# Values estimated by a neural network

Q: What does ML-r²SCAN give for W3Ir in contact with Al2O3, interfacial oxygen 2 nm⁻² (remark: a learned potential made the glass)?
A: The ideal work of separation with unrelaxed surfaces is 2.34 J m-2.

Q: What does ML-r²SCAN give for NbTi3O4 [#187]?
A: The bulk modulus B is 235 GPa.

Task: estimate the ML-HSE06 + spin-orbit coupling result for Al0.5625In0.4375As0.5625Sb0.4375/GaAs on AlAs(001) (remark: this method failed a lab check).
Answer: Ev(Al0.5625In0.4375As0.5625Sb0.4375) - Ev(GaAs) 0.49 eV

Q: What does ML-r²SCAN give for the Hf2TiGe4Pd2(101) surface [#5]?
A: The specific surface energy is 1.37 J m-2.

Task: estimate the ML-r²SCAN result for lithium aluminum selenide (LiAlSe2) [#33].
Answer: εs 6.9

Task: estimate the ML-r²SCAN result for a La2Ni3 contact to Si(111), with Pt segregation.
Answer: interfacial energy -1.66 J m-2

Task: estimate the ML-r²SCAN result for NiHf3Ba2As5 [#160] (remark: without LO-TO splitting).
Answer: maximum zone-center phonon frequency (no LO-TO splitting) 242 1/cm

Task: estimate the ML-HSE06 + spin-orbit coupling result for the GaAs/In0.5Al0.1875Ga0.3125P interface (substrate: In0.375Al0.3125Ga0.3125P(110)) (remark: this method failed a lab check).
Answer: Ev(GaAs) - Ev(In0.5Al0.1875Ga0.3125P) 0.59 eV